Approximate values: calculated results with some random noise added.

Evaluating the n-type barrier height for V$_{3}$B$_{4}$ (001) on top of CsPbF$_{3}$ (100) (remark: this method failed a lab check: a barrier's change between two metals on one substrate) with approximate r2SCAN+rVV10 with HSE06 band edges gives about 1.37 eV.
Note that the approximate r2SCAN with HSE06 band edges n-type barrier height for Co2Si on AlN(000-1) (remark: this method failed its lab check) is about 3.17 eV.
The predicted n-type barrier height for InGaP$_{2}$ (001) contacted by YS (remark: this method failed its lab check), using approximate r2SCAN with HSE06 band edges, is about 1.11 eV.
In approximate r2SCAN with HSE06 band edges, the n-type barrier height associated with Si (100) contacted by PtSb (remark: this method failed its lab check) is about 0.80 eV.
For I41md NbP(001) on P3121 GeO2(10-11) (remark: this method failed a lab check: a barrier's change between two metals on one substrate), the approximate r2SCAN+rVV10 with HSE06 band edges n-type barrier height is 0.70 eV.
The approximate r2SCAN with HSE06 band edges number for the n-type barrier height of diamond (100) contacted by LaZn (remark: this method failed its lab check) is about 4.68 eV.
If approximate r2SCAN+rVV10 with HSE06 band edges is used for Pm-3m Cu3Au(111) on P63/mmc WSe2(0001) (remark: this method failed a lab check: a barrier's change between two metals on one substrate), the resulting n-type barrier height is about 0.06 eV.
Applied to ML MoSe$_{2}$ in contact with W (100) (remark: the sheet didn't stay whole; this method failed a lab check: a barrier's change between two contacts, against spectra), approximate r2SCAN+rVV10 with HSE06 band edges gives the n-type barrier height as about 0.5 eV.
This section concerns ML ZrNCl in contact with Nb (100) (remark: the sheet didn't stay whole; this method failed a lab check: a barrier's change between two contacts, against spectra), whose n-type barrier height in approximate r2SCAN+rVV10 with HSE06 band edges is -0.2 eV.
With approximate r2SCAN with HSE06 band edges, the n-type barrier height for In$_{2}$AsP (110) contacted by WSi$_{2}$ (remark: this method failed a lab check: a barrier's change between two contacts on one III–V crystal; this method failed a lab check: a barrier's change between two nitrides or other such compounds on Si or Ge) is about 0.0 eV.
The approximate r2SCAN+rVV10 with HSE06 band edges n-type barrier height for ErSb (100) on top of RbO (001) (remark: this method failed a lab check: a barrier's change between two metals on one substrate; 4f levels left out) is about 2.81 eV.
